formula  symmetry  case  functional  remark  result
HfLa2Se5(1 0 2) surface  Pnma  from the bulk band edges  ML-r2SCAN  -  ionization potential 4.83 eV
Ru4Ta3Ti  P-43n  -  ML-r2SCAN  -  plasma frequency 4.14 eV
La3Ir  Pnma  -  ML-r2SCAN  -  shear modulus of elasticity 14.4 GPa
P42/mnm V8N(100) on P63/mmc Hf(0001)  -  -  ML-r2SCAN+rVV10  this method failed a lab check  interfacial work of separation 4.64 J/m^2
CaV2O6  Pbcn  -  ML-HSE06  -  estimated bandgap 3.83 eV
RbSeTeY  R3m  -  ML-r2SCAN  -  electron effective mass 0.53 m_0
KYSe2  R-3m  -  ML-r2SCAN  -  ε(0) 11.2
interface of Ge with Ga0.5Al0.5P on a (110) Al0.4375Ga0.5625P substrate  -  -  ML-HSE06 + SOC  this method failed a lab check  band offset CBM(Al0.5Ga0.5P) − CBM(Ge) 0.18 eV